Estimated by a model fitted to DFT

| Compound | Space group | System | Functional | Remark | Result |
|---|---|---|---|---|---|
| monoclinic ZrO2 | P21/c | V_O defect in the first coordination shell of an interstitial Fe atom | estimated HSE06 | shallow levels aren't counted | +2/+1 level below the conduction band minimum 1.63 eV |
| bixbyite In2O3 | Ia-3 | Sn on In's site next to interstitial Co | estimated HSE06 | shallow levels aren't counted | transition level below conduction band (+3/+2) 1.06 eV |
| α-quartz SiO2 | P3221 | nearest-neighbor pair of a H interstitial and Cd in place of one Si atom | surrogate HSE06 | shallow levels aren't counted | depth of the -1/-3 level below the CBM 0.36 eV |
| wurtzite GaN | P63mc | nearest-neighbour configuration of Ta on the Ga sublattice and S on the N sublattice | ML-estimated HSE06 | shallow levels aren't counted | transition level below conduction band (+3/+2) 1.43 eV |
| h-BN | P63/mmc | nearest-neighbor pair of Zr substituting for B and La on the B site | surrogate HSE06 | shallow levels aren't counted | E_C − ε(+2/+1) 4.8 eV |
| In0.5Ga0.5As, with In and Ga in alternate (001) planes (the real alloy is mostly random) | - | complex of substitutional Li on the In site and Be substituting for Ga at nearest-neighbour separation | ML-HSE06 | shallow levels aren't counted | charge transition level (-1/-2) below the conduction band minimum 0.33 eV |
| monoclinic HfO2 | - | I on O's site next to W on Hf's site | ML-HSE06 | shallow levels aren't counted | energy of the -3/-4 transition below the conduction band bottom 0.14 eV |
| wurtzite AlN | - | Nb in place of one Al atom paired with a Sc_Al substitution | estimated HSE06 | shallow levels aren't counted | distance of the 0/-1 level below the conduction band 0.48 eV |
| rock-salt MgO | - | first-neighbour pair formed by one Te atom in place of a host O atom and substitutional Al on the Mg site | surrogate HSE06 | shallow levels aren't counted | charge transition level (+1/-1) below the conduction band minimum 0.06 eV |
| α-Al2O3 | R-3c | complex of the Be_Al substitutional defect and the S_O substitutional defect at nearest-neighbour separation | surrogate HSE06 | shallow levels aren't counted | depth of the +3/+1 level below the CBM 6.5 eV |
| InGaZnO4 | P2/m | Re on Zn's site next to Sc on Zn's site, an ordered alloy | ML-HSE06 | shallow levels aren't counted | charge transition level (+3/+2) below the conduction band minimum 0.69 eV |
| β-Si3N4 | - | O atom occupying a N site paired with Y at a Si site | ML-estimated HSE06 | shallow levels aren't counted | charge transition level (0/-2) below the conduction band minimum 1.07 eV |